Compound	Functional	Remark	Work per unit area to separate the interface into two free surfaces [J m-2]
rhombohedral NaTlO2 (10-14) covered by matlockite-type BaHCl (101)	ML-r2SCAN+rVV10	this method failed a lab check	0.60